{"formula": "amorphous Zr50Ta19Cu11P20 alloy", "xc": "ML-r2SCAN", "remark": "a learned potential made the glass", "density [g/cm³]": 8.2}
{"formula": "VLi5O4F", "sg": "No. 9", "xc": "ML-r2SCAN+U", "predicted band-gap energy [eV]": 1.4}
{"formula": "AlSc7O12", "sg": "No. 2", "case": "vacant Sc site (VSc), defect formation energy minimized over growth conditions", "xc": "ML-r2SCAN with HSE06 band edges", "remark": "further charges may be stable", "formation energy with the Fermi level at midgap [eV]": 1.6}
{"formula": "film of crystalline ZrN on a-ZrO2", "xc": "ML-r2SCAN", "remark": "a learned potential made the glass", "W_sep (unrelaxed) [J m-2]": 2.6}